Within ML-r2SCAN meta-GGA, the Ba-Pd compound Ba5Pd4 (space group #14) is found to have a formation energy with SOC of -0.53 eV/atom.
Ge8Ga (space group #139) was studied in ML-r2SCAN meta-GGA, where its intensity reflection coefficient at 650 nm equals 48.9 %.
Within ML-r2SCAN+rVV10, Pr3Au3As4 (space group I-43d) (at 300 K) is found to have a τ_median of heat-conducting phonons of 18.0 ps.
Within ML-r2SCAN+rVV10, non-crystalline In0.54Al0.28Zn0.18O1.41 (remark: a learned potential made the glass) is found to have a mean cation coordination number of 5.02.
AlBi5TeS2O16 (space group #2) was studied in ML-r2SCAN meta-GGA, where its polaronic electron mass equals 2.17 m₀.
Within ML-r2SCAN meta-GGA, the Hf-W-Co compound HfWCo6 (space group #25) is found to have a v_F,rms of 2.07 ×10⁵ m/s.
Within ML-r2SCAN meta-GGA, Ca4TiTa3C8 (space group R-3m) is found to have a Young modulus of 274 GPa.
Within ML-r2SCAN meta-GGA, the Dy-Pt-Au compound Dy3Pt6Au2 (space group #229) is found to have a g(E_F) of 0.304 per eV per atom.
Within ML-r2SCAN meta-GGA, NbPd2Au2 (space group C2/m) is found to have an ε″(633 nm) of 30.7.
Within ML-r2SCAN+rVV10, PuAsS (space group #129) is found to have a mass density of 9.09 g cm⁻³.
the cobalt rhodium silicide Co12RhSi3 (space group #123) was studied in ML-r2SCAN meta-GGA, where its maximum local magnetic moment equals 2.00 Bohr magnetons.
LaNiAgSi2 (space group P4/nmm) was studied in ML-r2SCAN meta-GGA, where its B/G equals 1.70.